Compound  Space group  Functional  Remark  Estimated energy band gap [eV]
Ba<sub>5</sub>Ge<sub>2</sub>Te<sub>2</sub>  Cmce  ML-r2SCAN+rVV10  -  0.84
GeS<sub>6</sub>SbV  P312  ML-r2SCAN+rVV10  -  0.18
KLaSe<sub>4</sub>  P4/nbm  ML-r2SCAN+rVV10  -  0.99
Po<sub>7</sub>Tm<sub>5</sub>  C2/m  ML-r2SCAN  4f levels left out  0.00
Ag<sub>3</sub>Co<sub>6</sub>FeNi<sub>2</sub>  R-3m  ML-r2SCAN  -  0.00
AsBi<sub>2</sub>SY<sub>4</sub>  P2/m  ML-r2SCAN+rVV10  -  0.00
CuIr<sub>3</sub>Y<sub>2</sub>  P-3m1  ML-r2SCAN  -  0.00
Ba6ZnGa17Au15  P-3m1  ML-r2SCAN  -  0.00
BaCuScTe2S  Cmcm  ML-r2SCAN+rVV10  -  0.51
CoCsF<sub>3</sub>  Cmcm  ML-r2SCAN+U  -  3.85
Zr2RuAl3  R-3m  ML-r2SCAN  -  0.00
Cu<sub>6</sub>Hf<sub>2</sub>Mn<sub>3</sub>S<sub>12</sub>Zr  R-3m  ML-r2SCAN+rVV10  -  0.35
CeGa7GePd3  R-3m  ML-r2SCAN  -  0.00
RbMgCo2F9  P-1  ML-r2SCAN+U  -  2.54
Cu<sub>2</sub>OSeSr  Cmcm  ML-r2SCAN  -  0.68
Cs6ScSn2  R-3m  ML-r2SCAN  -  0.00